Machine-learning estimates, not calculations

- Cmcm HfGe$_{2}$(001)/Pm$\bar{3}$m Cu$_{3}$Au(100) interface: estimated r2SCAN+rVV10 work of separation 2.84 J m⁻²
- Cmcm ZrSi(001)/I4/mcm Co$_{2}$B(110) interface: estimated r2SCAN+rVV10 work of separation 4.12 J m⁻²
- I-4 Zr3Te(110) on F-43m GaP(110): estimated r2SCAN+rVV10 (remark: this method failed a lab check: work of separation) work of separation 3.35 J m⁻²
- Fm$\bar{3}$m PbSe(100)/R$\bar{3}$m KLaS$_{2}$(0001) interface: estimated r2SCAN+rVV10 work of separation 0.22 J m⁻²
- I4/mmm TiAl$_{3}$(112)/P$\bar{3}$1m Ta$_{2}$N(10$\bar{1}$0) interface: estimated r2SCAN+rVV10 work of separation 3.82 J m⁻²
- Al(001) coating on TiSi-terminated Ti$_{5}$Si$_{3}$(0001) (Mn5Si3 structure): estimated r2SCAN+rVV10 (remark: this method has passed no lab check, and failed one on pairs that react) work of separation 2.42 J m⁻²
- I$\bar{4}$ Ni$_{3}$P(110)/Fm$\bar{3}$m SnF$_{3}$(110) interface: estimated r2SCAN+rVV10 (remark: this method failed a lab check: work of separation) work of separation 0.7 J m⁻²
- I4$_{1}$md NbAs(101)/Pnma NiSi(001) interface: estimated r2SCAN+rVV10 work of separation 3.05 J m⁻²
- P6/mmm YB$_{2}$(10$\bar{1}$1)/Fm$\bar{3}$m LaSb(100) interface: estimated r2SCAN+rVV10 work of separation 1.37 J m⁻²
- Im$\bar{3}$m Na(110)/P$\bar{3}$m1 Li$_{2}$CeP$_{2}$(0001) interface: estimated r2SCAN+rVV10 (remark: this method failed a lab check: work of separation) work of separation 0.6 J m⁻²
- Pnma SrRuO$_{3}$(010)/P6$_{3}$/mmc RhTe(10$\bar{1}$0) interface: estimated r2SCAN+rVV10 work of separation 0.83 J m⁻²
- Fd$\bar{3}$m NdPt$_{2}$(110)/I4$_{1}$/amd Mo$_{2}$N(100) interface: estimated r2SCAN+rVV10 work of separation 3.08 J m⁻²
- P6/mmm NbB$_{2}$(10$\bar{1}$1)/Fm$\bar{3}$m LaS(100) interface: estimated r2SCAN+rVV10 work of separation 1.92 J m⁻²
- P6$_{3}$/mcm Hf$_{5}$Ge$_{3}$(10$\bar{1}$0)/R$\bar{3}$m Y$_{2}$C(0001) interface: estimated r2SCAN+rVV10 work of separation 2.72 J m⁻²
- Cmcm ZrSi(001) on R-3c InF3(10-14): estimated r2SCAN+rVV10 (remark: this method failed a lab check: work of separation) work of separation 2.21 J m⁻²
- Tl(0001) on TiC(110) (rock salt structure): estimated r2SCAN+rVV10 (remark: this method has passed no lab check, and failed one on pairs that react) work of separation 1.78 J m⁻²
- Ce(001) coating on Al$_{2}$O$_{3}$(0001) (corundum structure): estimated r2SCAN+rVV10 (remark: this method failed a lab check: a work of adhesion's change between two substrates) work of separation 1.87 J m⁻²
- P$\bar{3}$m1 SrMg$_{2}$N$_{2}$(10$\bar{1}$1)/I4$_{1}$/amd ScPO$_{4}$(110) interface: estimated r2SCAN+rVV10 work of separation 0.64 J m⁻²
- Fm$\bar{3}$m KCl(100)/I$\bar{4}$2m Cu$_{2}$HgSiTe$_{4}$(110) interface: estimated r2SCAN+rVV10 work of separation 0.27 J m⁻²
- P4$_{2}$/mnm CoGa$_{3}$(111)/P6/mmm MgB$_{2}$(10$\bar{1}$1) interface: estimated r2SCAN+rVV10 work of separation 1.95 J m⁻²
- Nb(110) coating on HfC(001) (rock salt structure): estimated r2SCAN+rVV10 (remark: this method has passed no lab check, and failed one on pairs that react) work of separation 3.3 J m⁻²
- Pnnm PtO$_{2}$(010)/P3$_{1}$21 BeF$_{2}$(10$\bar{1}$0) interface: estimated r2SCAN+rVV10 work of separation 1.57 J m⁻²
- R3m GeTe(11$\bar{2}$0)/F$\bar{4}$3m ZrCoBi(110) interface: estimated r2SCAN+rVV10 work of separation 1.84 J m⁻²
- Fm$\bar{3}$m SrF$_{2}$(111)/P$\bar{3}$m1 Ge$_{2}$Sb$_{2}$Te$_{5}$(0001) interface: estimated r2SCAN+rVV10 work of separation 0.28 J m⁻²